## Ge4O3S [Pmn21], (110) surface
ML-RPBE results
energy of nitrogen adsorption with the revised Perdew–Burke–Ernzerhof (RPBE) functional: 1.58 eV

## Ru₉Sc₂₀N₃₀ (021) surface [C2/m]
ML-RPBE results
energy of nitrogen adsorption with the revised Perdew–Burke–Ernzerhof (RPBE) functional: 0.33 eV

## PtV4S8 [P63/mmc], (0001) surface
ML-r2SCAN results
SH adsorption energy (r2SCAN): -0.21 eV

## ZnFeCo₂Cu₂ (121) surface [Imm2]
ML-RPBE results
energy of nitrogen adsorption with the revised Perdew–Burke–Ernzerhof (RPBE) functional: -0.02 eV

## Ta2Pd9Sn [P4/mmm], (112) surface
ML-r2SCAN results
ΔE_H* (r2SCAN): -0.74 eV

## Ca₂Co₃C₅ (010) surface [C2/c]
ML-RPBE results
adsorption energy of OH calculated with the RPBE functional: -1.19 eV

## La₇Mg₂₄Zn₁₂Ge₅Rh₉ (0001) surface [R3̄]
ML-r2SCAN results
ΔE_H* (r2SCAN): -0.58 eV

## CaIr (010) surface [Cmcm]
an ML model of the study of adsorption in HSE06+D4 (starting from r2SCAN's structures) results
HSE06-D4 adsorption energy of CO: -2.31 eV

## Cr3BPd [Cmcm], (130) surface
ML-RPBE results
energy of hydrogen adsorption with the revised Perdew–Burke–Ernzerhof (RPBE) functional: -0.65 eV

## TiYSb₄ (010) surface [Cm]
ML-r2SCAN results
ΔE_F* (r2SCAN): -2.35 eV

## Rh5Pt2 [R-3m], (02-21) surface
an ML model of the study of adsorption in HSE06+D4 (starting from r2SCAN's structures) results
O* adsorption energy ΔE_ads (hybrid DFT, HSE06+D4): 0.40 eV

## TaFeGe [Pnma], (101) surface
ML-RPBE results
energy of hydrogen adsorption with the revised Perdew–Burke–Ernzerhof (RPBE) functional: -0.88 eV